Neural-network predictions:

| Compound | Method | Result |
|---|---|---|
| Cmcm NaAlF4(010) on F-43m SiC(110) | ML-r2SCAN+rVV10 with HSE06 band edges | valence band lineup (NaAlF₄ measured from SiC) -4.59 eV |
| Fd-3m C(111) on R-3c InF3(01-12) | ML-r2SCAN+rVV10 with HSE06 band edges | valence band lineup (C measured from InF₃) 3.24 eV |